Estimates, from a fitted model

Columns: ML-estimated thermal conductivity κ [W/(m K)]; ML-estimated bulk modulus [GPa]; ML-estimated rigidity modulus [GPa]; ML-estimated Young's modulus E [GPa]
Imm2 NiSn2As3 = 18.7 83 36.4 95
SnSe0.4O1.6 = 11.8 105 54 135
Zn4Au7Sb = 23.9 114 24.0 72
Ge0.75Ti0.25O2 = 7.6 207 113 292
Ba2Pt = 8.7 16.6 6.6 17.2
Yb2Mo4S15 = 2.17 28.7 15.3 39.6
KCl0.7P0.3O3 = 0.96 21.3 10.5 26.1
I4/m Ga2TeS4 = 1.56 26.7 21.5 51
KBaAsS3 = 0.86 21.9 12.1 30.8
Cd0.1Mn0.9Te = 1.61 36.9 17.6 45.5
Al0.06Ga0.94CoW = 13.1 216 88 230
CaNd2Se4 = 1.36 61 28.7 73
MgSeO3 = 3.07 90 58 141
Ti5.061Ge2.477Co0.0231Al0.4389 = 5.7 130 78 201
P4/mcc Ta4PRu = 6.8 259 116 301
Cs4PbF6 = 0.430 20.7 8.8 23.4
Ga2Ni = 73 117 43.9 116
ZnSnPTa = 15.2 110 48.1 127
MgGeP2 = 21.5 71 32.9 87
BiAsSe4 = 0.75 29.0 13.5 33.4
LiDy0.14Lu0.86F4 = 3.82 85 35.1 90
KSm(WO4)2 = 2.64 104 38.7 98
In2Te1.7399Se0.08S1.1192I0.02 = 0.74 26.0 12.5 32.1
NiSbAu = 30.4 131 38.2 107
Mg3(SO3)3H2O = 2.57 47.5 29.0 72
BaSb = 1.44 31.4 16.9 42.9
SnRuS3 = 4.13 67 37.1 93
CsH2I3 = 0.70 8.5 4.21 10.8
Ag0.94Sb0.06 = 92 97 27.4 80
Sr4Y2Si3SN8 = 2.23 105 57 143
TmFeSb3 = 3.99 81 43.1 108
C2/c Gd2SiO5 = 2.82 112 58 147